Estimates, from a fitted model

# ML-estimated thermal conductivity κ [W/(m K)]; ML-estimated formation enthalpy [eV per atom]; ML-estimated bulk modulus [GPa]; ML-estimated volume per atom [Å³ per atom]
Tl₉Si₂As₃Se₁₄S₂ | 0.30 -0.34 22.2 28.2
MnNd₃Tl₅ | 9 -0.42 57 26.3
Se3Cl2 | 1.0 -0.25 11.3 28.5
MnZr₂O₅ | 4.3 -3.33 159 12.69
Cd₀.₇₁Mn₀.₂₉Te | 1.8 -0.50 38.4 32.9
Sc₂Mn₃O₂ | 4.8 -1.77 124 13.00
O₃SnP₇ | 5.2 -0.74 28.4 19.01
Ni3Pt3Sb4 | 20 -0.38 146 16.94